Predictions of a model fitted to DFT for materials that may not exist:

MnAlV2O8 [P-1] by ML-r²SCAN+U (remark: without LO-TO splitting) → highest optical phonon frequency at Γ 935 1/cm
Ca2CdO2I2 [C2/m] by ML-HSEsol (remark: without LO-TO splitting) → highest optical phonon frequency at Γ 564 1/cm
Ba2MgSe3 [Pnma] by ML-r²SCAN+rVV10 (remark: without LO-TO splitting) → highest optical phonon frequency at Γ 307 1/cm
BaYLiSe2S [Cmcm] by ML-r²SCAN+rVV10 (remark: without LO-TO splitting) → highest optical phonon frequency at Γ 387 1/cm
In2SiO [P-62m] by ML-r2SCAN meta-GGA (remark: without LO-TO splitting) → highest optical phonon frequency at Γ 488 1/cm
ordered MgSe0.5S0.5 [P4mm] by ML-r²SCAN+rVV10 (remark: without LO-TO splitting) → highest optical phonon frequency at Γ 358 1/cm
FeAl2Ge2 [C2/m] by ML-r2SCAN meta-GGA (remark: without LO-TO splitting) → highest optical phonon frequency at Γ 363 1/cm
Hf3Pd4Al [P4/mmm] by ML-r2SCAN meta-GGA (remark: without LO-TO splitting) → highest optical phonon frequency at Γ 238 1/cm
RbNaAg2Se2 [P-3m1] by ML-r²SCAN+rVV10 (remark: without LO-TO splitting) → highest optical phonon frequency at Γ 182 1/cm
CsLi6CaSnBr11 [Cc] by ML-r2SCAN meta-GGA (remark: without LO-TO splitting) → highest optical phonon frequency at Γ 338 1/cm
CsScO2 [P63/mmc] by ML-r2SCAN meta-GGA (remark: without LO-TO splitting) → highest optical phonon frequency at Γ 546 1/cm
La16FeNi3Se24O4 [Cm] by ML-r2SCAN meta-GGA (remark: without LO-TO splitting) → highest optical phonon frequency at Γ 360 1/cm
Zn(H2AsO2)2 [Pmma] by ML-r²SCAN+rVV10 (remark: without LO-TO splitting) → highest optical phonon frequency at Γ 2697 1/cm
CdSO3 [P2_1/c] by ML-r2SCAN meta-GGA (remark: without LO-TO splitting) → highest optical phonon frequency at Γ 1058 1/cm
CoWO3(SeO3)·H2O [P-1] by ML-r²SCAN+U (remark: without LO-TO splitting) → highest optical phonon frequency at Γ 3575 1/cm
Zn5In2S8 [P2] by ML-HSEsol (remark: without LO-TO splitting) → highest optical phonon frequency at Γ 360 1/cm